# Estimates from a network trained on simulations

Rb2InAs2S7 (C2/m); ML-r2SCAN+rVV10; effective hole mass: 2.42 m₀
SrThZr3I6Br6 (C2/m); ML-r2SCAN+rVV10; effective hole mass: 2.78 m₀